Surrogate-model predictions

{"compound": "zinc-blende SiGe", "space_group": "F-43m", "system": "Ge on Si's site next to interstitial Mn, an ordered alloy", "method": "estimated HSE", "binding energy (positive if they attract) (Ge_Si(0) + Mn_i(0) → Ge_Si–Mn_i(0)) [eV]": 0.19}
{"compound": "hexagonal lanthana", "system": "Na–O complex (Na_i–O_i)", "method": "ML-estimated HSE", "binding energy (positive if they attract) (Na_i(+1) + O_i(+1) → Na_i–O_i(+2)) [eV]": -0.02}
{"compound": "diamond-cubic germanium", "system": "Re–Zn complex (ReGe–ZnGe)", "method": "ML-predicted HSE", "binding energy (positive if they attract) (between neutral defects) [eV]": 2.43}
{"compound": "HfO2 (hafnia)", "space_group": "Pca21", "system": "B–Zr complex (BHf–ZrHf)", "method": "surrogate HSE", "binding energy (positive if they attract) (between neutral defects) [eV]": 0.03}
{"compound": "diamond cubic silicon", "space_group": "Fd-3m", "system": "Ag–C complex (AgSi–CSi)", "method": "estimated HSE", "binding energy (positive if they attract) (Ag_Si(0) + C_Si(0) → Ag_Si–C_Si(0)) [eV]": 0.77}
{"compound": "rocksalt magnesium oxide", "system": "Ag–F complex (AgMg–FO)", "method": "estimated HSE", "binding energy (positive if they attract) (Ag_Mg(-1) + F_O(+1) → Ag_Mg–F_O(0)) [eV]": 0.83}
{"compound": "alpha-quartz silica", "system": "defect pair of substitutional N on the O site and a vanadium interstitial defect", "method": "ML-estimated HSE", "binding energy (positive if they attract) (between neutral defects) [eV]": 3.9}
{"compound": "cubic indium phosphide", "space_group": "F-43m", "system": "Ga–F complex (Ga_P–F_i)", "method": "ML-predicted HSE", "binding energy (positive if they attract) (between neutral defects) [eV]": 1.14}